{"formula": "CaFe2Al", "sg": "Pmma", "xc": "ML-r2SCAN", "intrinsic resistivity at 300 K [μΩ cm]": 30.7}
{"formula": "Mn2Be12VRe3", "sg": "Cmce, No. 64", "xc": "ML-PBEsol+SOC", "intrinsic resistivity at 300 K [μΩ cm]": 41.4}
{"formula": "DyCu2Al2", "sg": "I4/mmm", "xc": "ML-r2SCAN", "intrinsic resistivity at 300 K [μΩ cm]": 11.0}
{"formula": "Ag3In2Ga", "sg": "P3m1, No. 156", "xc": "ML-r2SCAN", "intrinsic resistivity at 300 K [μΩ cm]": 11.9}